Estimates for ideal, clean interfaces

With ML-estimated r2SCAN+rVV10, we obtain for Fm-3m TiC(100) on P63/mmc Li3As(0001) (remark: this method failed a lab check: work of separation) a work of separation of 0.83 J/m².
Calculations on the B-terminated vanadium diboride (0001)–nickel (001) interface with ML-estimated r2SCAN+rVV10 (remark: this method has passed no lab check, and failed one on pairs that react) yield a work of separation of 5.17 J/m².
With ML-estimated r2SCAN+rVV10, we obtain for P-421c Pd4S(100) on Cmcm ZrSi(001) a work of separation of 4.28 J/m².
Calculations on hexagonal Zr3Al3C5 (0001)/trigonal calcium iodide (0001) with ML-estimated r2SCAN+rVV10 (remark: this method failed a lab check: work of separation) yield a work of separation of 0.29 J/m².
With ML-estimated r2SCAN+rVV10, we obtain for spinel zinc chromite (110)/cubic copper niobium selenide (110) a work of separation of 1.26 J/m².
Calculations on tetragonal Hf3Te2 (001)/cubic Sc4C3 (100) with ML-estimated r2SCAN+rVV10 (remark: this method failed a lab check: work of separation) yield a work of separation of 1.21 J/m².
With ML-estimated r2SCAN+rVV10, we obtain for tetragonal titanium hydride (112)/cubic lithium bromide (110) (remark: this method failed a lab check: work of separation) a work of separation of 0.64 J/m².
With ML-estimated r2SCAN+rVV10, we obtain for Ag(001) on AlPO4(10−12) (berlinite structure) (remark: this method failed a lab check: a work of adhesion's change between two substrates) a work of separation of 0.35 J/m².
With ML-estimated r2SCAN+rVV10, we obtain for tetragonal yttrium disilicide (001)/NaCl-type PaAs (100) a work of separation of 1.79 J/m².
With ML-estimated r2SCAN+rVV10, we obtain for orthorhombic perovskite lanthanum chromite (001)/orthorhombic platinum dioxide (100) a work of separation of 3.19 J/m².
Calculations on tetragonal V3B2 (100)/face-centered cubic palladium (100) with ML-estimated r2SCAN+rVV10 yield a work of separation of 5.09 J/m².
With ML-estimated r2SCAN+rVV10, we obtain for P63/mmc Ti(10-10) on Fm-3m Pd(100) a work of separation of 5.49 J/m².
Calculations on hexagonal molybdenum phosphide (0001)/tetragonal zirconium dihydride (112) with ML-estimated r2SCAN+rVV10 yield a work of separation of 3.13 J/m².
With ML-estimated r2SCAN+rVV10, we obtain for Pmmn CuTe(001) on I4/mmm Ba2ZnN2(001) (remark: this method failed a lab check: work of separation) a work of separation of 0.74 J/m².
With ML-estimated r2SCAN+rVV10, we obtain for I4/mmm VNi3(101) on P-4m2 InGaP2(001) [zincblende (100)] (remark: this method failed a lab check: work of separation) a work of separation of 3.8 J/m².
With ML-estimated r2SCAN+rVV10, we obtain for hexagonal Zr3Al3C5 (0001)/monoclinic zirconium tritelluride (001) a work of separation of 1.63 J/m².